Approximate values from a learned model for materials that may not exist (not simulated directly)

| Compound | Space group | System | Theory | Remark | Result |
|---|---|---|---|---|---|
| Ag4In7Zn | P-3m1 | - | ML-DFT-r2SCAN | - | bulk modulus K 61 GPa |
| junction between β-Al0.25In0.25Ga1.5O3 and β-Al1.25Ga0.75O3 on a (001) β-Al0.5In0.25Ga1.25O3 substrate | - | - | an ML model of a dielectric-dependent hybrid + spin-orbit coupling | this method failed a lab check | valence band step from β-Al1.25Ga0.75O3 to β-Al0.25In0.25Ga1.5O3 0.2 eV |
| COTc3 | C2/m | - | ML-DFT-r2SCAN | - | shear modulus 135 GPa |
| F4FeHo2O2 | R-3m | (0001) face | ML-r2SCAN+U | - | surface formation energy 0.5 J/m² |
| PbS4Y2 | I-42d | (213) face | ML-DFT-r2SCAN | - | VBM depth below vacuum 5.4 eV |
| a-Sb–Te–Se (8 at.% Sb, 21 at.% Te and 71 at.% Se) | - | - | ML-r2SCAN+rVV10 | a learned potential made the glass | mass density ρm 4.8 g/cm3 |
| Ca7Mg2Cd7Te8S8 | P-1 | - | ML-DFT-r2SCAN | - | ε_elec from r2SCAN 6.1 |
| 3C-SiC(110) with a Ni3Ge overlayer | - | - | ML-r2SCAN with HSE06 band edges | this method failed a lab check | n-type Schottky barrier height 0.7 eV |
| B4Os3 | P63/mmc | (10-10) face | ML-DFT-PBEsol | - | electron work function 5.2 eV |
| MnN4TiY2 | P4/n | - | ML-DFT-r2SCAN | - | predicted band-gap energy 0.2 eV |
| Ca2Cu5Er2O10 | I222 | - | ML-r2SCAN+U | - | shear modulus 59 GPa |
| GdTiV2W2 | P4 | (210) face | ML-DFT-r2SCAN | - | electron work function 3.6 eV |